# Output of a DFT surrogate for possibly hypothetical materials (not calculations)

When Fe2SnGe [P6mm] is calculated with ML-r2SCAN, the direction-averaged coefficient of linear thermal expansion (CLTE) at 300 K is 13.3 ppm/°C. When rhombohedral silver hexachloroplatinate(IV) [R-3] is calculated with ML-r2SCAN+rVV10, the electron band mass is 2.34 m_0. We ran ML-HSE06 on a (10-10)-oriented surface of trigonal BO4Sb [P3_121] (from the bulk band edges) and found that its valence band maximum below the vacuum level is 10.10 eV. When the neutral phosphorus vacancy in orthorhombic Nd6PSi2 [Immm] (P-rich conditions) is calculated with ML-r2SCAN, the ΔE_f is 4.00 eV. We ran ML-r2SCAN on the Ir3Pb/amorphous hafnium oxide interface (remark: a learned potential made the glass) and found that its unrelaxed work of separation is 0.41 J/m2. When a Hf2Au/β-Ga2O3 (100) Schottky junction is calculated with ML-r2SCAN, the interface energy E_int is -3.73 J/m2. We ran ML-r2SCAN on a learned potential's paths on gallium vacancy (V_Ga) diffusion in orthorhombic GaLi2Mg2 [Cmcm] (path: the easiest) and found that its migration energy is 1.09 eV. We ran ML-r2SCAN+rVV10 with HSE06 band edges on cubic radium (110) on a cubic zinc telluride (100) substrate (remark: this method failed a lab check) and found that its n-type barrier height is 0.82 eV.